Surrogate-model predictions

Formula, System, Method, Pair binding energy (positive = bound) for neutral defects [eV]
In1 P1, Al_In-H_i complex, estimated hybrid DFT (HSE06), 0.15